| crystal | theory | density [g/cm³] |
|---|---|---|
| amorphous 59.6MgO–28.1SiO2–12.4Al2O3 (mol%) | an ML model of a learned potential | 2.8 |
| amorphous Sb52Ga17S31 | an ML model of a learned potential | 5.1 |
| amorphous 88.3SiO2–7.3Y2O3–4.5La2O3 (mol%) | an ML model of a learned potential | 2.9 |
| amorphous Ga15Ge9Se46Te30 | an ML model of a learned potential | 4.8 |
| amorphous Sb33Si12Se55 | an ML model of a learned potential | 4.6 |
| amorphous 71SiO2–29Sc2O3 (mol%) | an ML model of a learned potential | 2.9 |
| amorphous Si0.53Y0.3Sc0.17O1.396N0.246 | an ML model of a learned potential | 3.6 |
| amorphous Si0.63Y0.22Sr0.15O1.265N0.316 | an ML model of a learned potential | 3.5 |
| amorphous Si0.47Ta0.42Sc0.11O1.906N0.166 | an ML model of a learned potential | 4.6 |
| amorphous 54.4SiO2–27.2Al2O3–8.8Ta2O5–9.5TiO2 (mol%) | an ML model of a learned potential | 3.2 |
| amorphous Si0.69Al0.31O1.319N0.351 | an ML model of a learned potential | 2.6 |
| amorphous As82La18 oxynitride with 9% N | an ML model of a learned potential | 4.3 |
| amorphous Ge10Si9Ga8Se73 | an ML model of a learned potential | 3.9 |
| amorphous Ge18Ga16S66 | an ML model of a learned potential | 2.8 |
| amorphous 47.1SrO–17.6Sc2O3–18.8MgO–16.5SiO2 (mol%) | an ML model of a learned potential | 3.8 |
| amorphous Sb18As20S49Se13 | an ML model of a learned potential | 3.7 |
| amorphous 63.2MgO–14.9Al2O3–11.5SrO–10.3SiO2 (mol%) | an ML model of a learned potential | 3.1 |
| amorphous Ga0.58Al0.42O0.947N0.368 | an ML model of a learned potential | 3.8 |
| amorphous Si35S65 | an ML model of a learned potential | 1.8 |
| amorphous La50As42Al8 oxynitride with 33% N | an ML model of a learned potential | 5.3 |
| amorphous 65.3Ga2O3–34.7TiO2 (mol%) | an ML model of a learned potential | 4.3 |
| amorphous 88SiO2–12MgO (mol%) | an ML model of a learned potential | 2.2 |
| amorphous Sb29Si15Te56 | an ML model of a learned potential | 5.2 |
| amorphous As45Ge24Se23Te8 | an ML model of a learned potential | 4.7 |